Neural-network predictions.

| formula | space group | method | remark | top optical phonon [cm-1] |
|---|---|---|---|---|
| HfTl4Hg2S7 | Pmn2_1 | ML-r2SCAN+rVV10 | without LO-TO splitting | 389 |
| InGa4Mo4Se13 | C2 | ML-r2SCAN+rVV10 | without LO-TO splitting | 311 |
| FeAlO4·3H2O | Cc | ML-r2SCAN+U | without LO-TO splitting | 3745 |
| ScZnCrSe3 | Cmcm | ML-r2SCAN+rVV10 | without LO-TO splitting | 276 |
| CoGa(BO3)2 | R-3 | ML-r2SCAN meta-GGA | without LO-TO splitting | 1271 |
| AcTaO4 | P2/c | ML-r2SCAN+U | without LO-TO splitting | 806 |
| La2CoPdO6 | R-3 | ML-r2SCAN+U | without LO-TO splitting | 601 |
| Mg2GeS4 | Pnma | ML-r2SCAN+rVV10 | without LO-TO splitting | 440 |
| ErIn2Si2RuO11 | P-1 | ML-r2SCAN meta-GGA | without LO-TO splitting | 960 |
| Ra2YCu2CoO7 | Pmmm | ML-r2SCAN+U | without LO-TO splitting | 634 |
| Ba2NdSbS2O4 | Fm-3m | ML-r2SCAN+U | without LO-TO splitting | 687 |
| Pd2Zn3 | P-3m1 | ML-r2SCAN meta-GGA | without LO-TO splitting | 207 |